ML-r2SCAN+rVV10 with HSE06 band edges gives C2/m Al2O3(100) on Fd-3m Si(111), fit 2 a valence offset (film less substrate) of -3.94 eV.

ML-r²SCAN gives the (10-11) surface of Mn2Sb2Yb [P-3m1] a work function of 3.66 eV.

ML-HSE06 + spin-orbit coupling gives the junction between Al0.6875Ga0.3125As0.9375Sb0.0625 and In0.25Al0.5625Ga0.1875As, strained to AlAs (001) (remark: this method failed a lab check) a hole barrier from the first layer into the second of -0.01 eV.

ML-r²SCAN predicts that F2KNbO2 [Pca21] has a static permittivity of 16.8.

ML-r²SCAN predicts that the crystalline Zr3YC4/amorphous Al2O3 interface, with 7 O/nm² at the interface (remark: a learned potential made the glass; this method failed a lab check) has an effective work function of 4.27 eV.

ML-HSE gives the (21-34) surface of Ho3O6V [R-3] (from the bulk band edges) (remark: 4f levels left out) an ionization potential of 4.47 eV.

ML-GGA-PBEsol predicts that Cu2Sb3Th [P6/mmm] has an energy of formation of -0.30 eV per atom.

ML-r2SCAN+rVV10 gives Mg and Zn on each other's sites in MgZnTe2 [P-4m2] (charge: 0) an energy to exchange two nearby atoms of -0.08 eV.

ML-r2SCAN+rVV10 predicts that amorphous B65Si29Ge6 oxide (remark: a learned potential made the glass) has a Young's modulus of 32.6 GPa.

ML-r²SCAN gives B3CsO9Zn4 [P2/c] a shear modulus of 24.4 GPa.

ML-r²SCAN gives a neutral O vacancy in Ca4CuAl3O12 [C2/c] (O-rich) a defect formation energy of 0.21 eV.

ML-r2SCAN+rVV10 predicts that K2CaUS4 [P2/m] has a mean electron mass of 3.7 electron masses.